Wherever a method is named below, the value is a machine-learned estimate of what it would give, not a calculation or measurement. Some random noise has been added.

The table lists the surrogate DFT-HSE06 pair binding energy (neutral defects, positive if bound) for a pair made of a substitutional Li atom and a substitutional Mn atom (Li<sub>Ge</sub>–Mn<sub>Ge</sub>) in diamond-cubic germanium (Fd-3m) as about 1.2 eV.
In this work, the vacancy-dopant cluster binding energy (amount by which the neutral cluster lies below all its isolated neutral parts) for a dopant-vacancy complex of composition S2Sb2V in diamond cubic Si (Fd-3m) at the surrogate DFT-HSE06 level is about 8.5 eV.
Q: What is the surrogate DFT-HSE06 sequential binding energy (energy with which the preformed neutral cluster holds one further neutral interstitial) for the W_i defect attached to a complex of one vacancy and three P on adjoining lattice sites in diamond cubic Si? A: about 2.62 eV.
If surrogate DFT-HSE06 is used for the La_{Ge}–Hf_{Ge} center in Ge, the resulting pair binding energy (isolated defects minus complex) for neutral pair from neutral constituents is 2.1 eV.
At the surrogate DFT-HSE06 level, the binding energy E$_{b}$ (positive = bound) for neutral defects for the Al$_\text{Si}$–Mn$_\text{i}$ pair in zinc-blende Si$_{0.5}$Ge$_{0.5}$ (atomically ordered alloy) is 1.5 eV.
With exchange and correlation described by surrogate DFT-HSE06, the binding energy (positive if they attract) (between neutral defects) for a nearest-neighbor Ga_Si–F_Si pair in zinc blende Si0.5Ge0.5 (ordered mixed crystal) is about 1.5 eV.
